compound & space group & theory & effective mass of holes in the c direction [m_e] \\
\hline
TlNaSnBr6 & P312 & ML-r2SCAN+rVV10 & 0.59 \\
ZrAgRbF$_{6}$ & P312 & ML-DFT-r2SCAN & 45 \\
Tc$_{2}$ZnScIO$_{9}$ & P-1 & ML-r2SCAN+rVV10 & 5.8 \\
K2SeC2 & P-3m1 & ML-DFT-r2SCAN & 1.51 \\